According to ML-r2SCAN+rVV10 with HSE06 band edges, H$_{Se}$ in SnAg$_8$Se$_6$ (Pmn2$_1$) (remark: further charges may be stable) has a (0/+) CTL above the VBM of 0.79 eV.

According to ML-DD-RSH-CAM, Br$_{O}$ in Dy$_2$O$_3$ (dysprosium(III) oxide) (P$\bar{3}$m1) (remark: further charges may be stable; 4f levels left out) has a (0/+) CTL above the VBM of 6.09 eV.

At the ML-DD-RSH-CAM level, Ga$_{Na}$ in ScPbNaF$_6$ (P$\bar{3}$1c) (remark: further charges may be stable) shows a (0/+) CTL above the VBM of 5.78 eV.

At the ML-hybrid DFT (HSE06) level, In$_{Sr}$ in SrIn$_2$O$_4$ (strontium indium oxide) (Fd$\bar{3}$m) (remark: further charges may be stable) shows a (0/+) CTL above the VBM of 3.26 eV.